Cu2InTi (Fm-3m, no. 225)
functional: ML-DFT (r2SCAN)
room-temperature resistivity: 17.4 μΩ cm

Bi6Co3Ru2W (P6_3/mmc, no. 194)
functional: ML-DFT (r2SCAN)
room-temperature resistivity: 86 μΩ cm

NbPd2 (Immm)
functional: ML-DFT (r2SCAN)
room-temperature resistivity: 11.3 μΩ cm

hafnium mononitride (Fm-3m, no. 225)
functional: ML-DFT (r2SCAN)
room-temperature resistivity: 13.7 μΩ cm

Y4Rh7Ac6 (Im-3m)
functional: ML-DFT (r2SCAN)
room-temperature resistivity: 74 μΩ cm

Ni2HfMg (Fm-3m)
functional: ML-PBEsol + SOC
room-temperature resistivity: 15.8 μΩ cm

dicalcium nitride (R-3m, no. 166)
functional: ML-DFT (r2SCAN)
room-temperature resistivity: 9.4 μΩ cm

CaMgIn4Al4Ge4 (P-3m1)
functional: ML-DFT (r2SCAN)
room-temperature resistivity: 33.4 μΩ cm

Ti6Co7Al16 (Fm-3m)
functional: ML-DFT (r2SCAN)
room-temperature resistivity: 98 μΩ cm

Cu2NbO6Ti7 (P3m1, no. 156)
functional: ML-PBEsol + SOC
room-temperature resistivity: 97 μΩ cm

Ga2Mg6Sr (P4/mmm, no. 123)
functional: ML-DFT (r2SCAN)
room-temperature resistivity: 12.8 μΩ cm

Al3FeGeP (Imm2, no. 44)
functional: ML-DFT (r2SCAN)
room-temperature resistivity: 65 μΩ cm

GaRh2SnTh2 (P-62m, no. 189)
functional: ML-PBEsol + SOC
room-temperature resistivity: 50 μΩ cm

MoNi4 (I4/m)
functional: ML-DFT (r2SCAN)
room-temperature resistivity: 29.3 μΩ cm

ScB12 (Fm-3m)
functional: ML-DFT (r2SCAN)
room-temperature resistivity: 12.8 μΩ cm

GdHgPt (P-62m, no. 189)
functional: ML-DFT-PBEsol
room-temperature resistivity: 49 μΩ cm